Estimates for ideal, clean interfaces

R-3m Bi2Te3(0001) on Pnma GeSe(100); surrogate r2SCAN+rVV10; work of separation (WoS): 0.31 J/m^2
rhombohedral PtCoO2(0001) on top of rhombohedral Ca2PI(0001); surrogate r2SCAN+rVV10 (remark: this method failed a lab check: work of separation); work of separation (WoS): 1.27 J/m^2
W(111) (Im-3m) on top of trigonal PtSe2(0001); surrogate r2SCAN+rVV10; work of separation (WoS): 2.2 J/m^2
I-42d ZnSnAs2(110) on P42/mnm TiO2(101); surrogate r2SCAN+rVV10; work of separation (WoS): 0.56 J/m^2
tetragonal NbAs(103) on top of orthorhombic Ta5B6(010); surrogate r2SCAN+rVV10; work of separation (WoS): 2.86 J/m^2
orthorhombic PtSi(011) on top of monoclinic Ca3V2O8(100); surrogate r2SCAN+rVV10 (remark: this method failed a lab check: work of separation); work of separation (WoS): 1.7 J/m^2
tetragonal MoSi2(101) on top of cubic ZrCoBi(110); surrogate r2SCAN+rVV10 (remark: this method failed a lab check: work of separation); work of separation (WoS): 2.84 J/m^2
orthorhombic BaZnF4(010) on top of tetragonal Ba2ZrO4(001); surrogate r2SCAN+rVV10; work of separation (WoS): 0.71 J/m^2